| Compound | Space group | Functional | Result |
|---|---|---|---|
| monoclinic La6Sb2AsTe3 | C2/m | ML-r²SCAN+rVV10 | stiffness matrix element C13 47 GPa |
| triclinic InPdRhSi2C | P1 | ML-r2SCAN | spectral reflectance R(λ) at 550 nm 45 % |
| Ta5Rh2Ga4 | Pbam | ML-r2SCAN | ε_2^inter(1.25 eV) 37 |
| Sr4PbF10 | I4/m | ML-r²SCAN shifted to the HSE06 gap + spin-orbit coupling | ideal solar cell efficiency for a 0.5 μm thick absorber with direct absorption only 0 % |
| monoclinic Zr3WAl | C2/m | ML-r2SCAN | N(E_F) 0.8 per eV per atom |
| TaAs2(10-1) (C2/m)/LaMg2(100) (Fd-3m) stack | - | ML-r²SCAN+rVV10 | work function of the film minus that of the substrate 2.1 eV |
| tetragonal Mg2CrAu9 | P4/mmm | ML-r2SCAN | largest sphere-integrated spin magnetisation 4.0 Bohr magnetons |
| FrBe2(BO3)F2 | R32 | ML-r²SCAN shifted to the HSE06 gap | optical birefringence (λ → ∞) 0.03 |
| BiTaO4(010) (Pnna)/MgAl2S4(111) (Fd-3m) interface | - | ML-r²SCAN+rVV10 with HSE06 band edges | conduction band lineup (film measured from the substrate) -0.5 eV |
| Sc6SiAs3P2 | P42/mmc | ML-r2SCAN | spectral reflectance R(λ) at 650 nm 39 % |
| orthorhombic Pt2ZnAl3 | Pmc2_1 | ML-r2SCAN | ρλ product along the least favorable axis 29 ×10⁻¹⁶ Ω m² |
| trigonal CdIrAuO6 | P312 | ML-r2SCAN | vibrational zero-point energy 64 meV atom⁻¹ |
| tetragonal Y4Mg3Pt | P4/mmm | ML-r2SCAN | stiffness matrix element C33 68 GPa |
| rhombohedral yttrium oxychloride | - | ML-r²SCAN+rVV10 and r²SCAN | wavenumber of the highest-lying longitudinal polar phonon 576 cm-1 |
| CaSrY4O8 | Pmc21 | ML-r2SCAN | maximum effective transverse piezoelectric coefficient e_31,f 0.33 C/m2 |
| monoclinic Cs3Y2SbTe6 | C2/m | ML-r²SCAN+rVV10 | ρ_calc 5.2 g/cm^3 |